# Learned estimates of DFT results for known or invented materials (not calculations)

compound & symmetry & method & modulus of rigidity [GPa] \\
\hline
Co$_{4}$Ga$_{3}$Ge$_{3}$La$_{4}$ & Im$\bar{3}$m, no. 229 & ML-DFT (r2SCAN) & 45 \\
Pt$_{3}$Rb$_{2}$Se$_{4}$ & Fmmm, no. 69 & ML-r²SCAN+rVV10 & 11 \\
ClMnO$_{13}$TcV$_{4}$ & C2/m, no. 12 & ML-r²SCAN+U & 34 \\
Ca$_{4}$Ir$_{2}$PdPt & P4/mmm, no. 123 & ML-DFT-PBEsol & 35 \\